Estimated by a model fitted to DFT

| Formula | Symmetry | System | Functional | Remark | Result |
|---|---|---|---|---|---|
| monoclinic hafnium oxide | - | P–Co defect pair (P_O–Co_i) | estimated HSE06 | - | binding energy (positive if they attract) (P_O(0) + Co_i(+2) → P_O–Co_i(+2)) 1.18 eV |
| aluminum nitride (AlN) | - | La–Cr defect pair (La_Al–Cr_i) | surrogate HSE06 | shallow levels aren't counted | transition level above valence band (+1/0) 3.83 eV |
| alpha-alumina | - | Be–vacancy defect pair (BeAl–VAl) | ML-HSE06 | shallow levels aren't counted | transition level above valence band (+3/+2) 0.02 eV |
| gallium nitride (GaN) | - | La–Be defect pair (La_Ga–Be_i) | ML-predicted HSE06 | - | binding energy (positive if they attract) (Fermi level at the conduction band's bottom) 0.44 eV |
| monoclinic zirconia | - | Ge–Si defect pair (GeZr–SiZr) | estimated HSE06 | - | binding energy (positive if they attract) (Ge_Zr(0) + Si_Zr(0) → Ge_Zr–Si_Zr(0)) 0.61 eV |
| 4H-silicon carbide | - | vacancy–Mn defect pair (V_C–Mn_i) | ML-estimated HSE06 | - | binding energy (positive if they attract) (v_C(-1) + Mn_i(0) → v_C–Mn_i(-1)) 3.72 eV |
| β-gallium oxide | C2/m | vacancy–Ga defect pair (V_O–Ga_i) | ML-HSE06 | - | binding energy (positive if they attract) (v_O(+2) + Ga_i(+3) → v_O–Ga_i(+5)) -1.46 eV |
| diamond cubic Si | Fd-3m | N on Si's site next to interstitial Si | surrogate HSE06 | - | binding energy (positive if they attract) (Fermi level at mid-gap) 3.46 eV |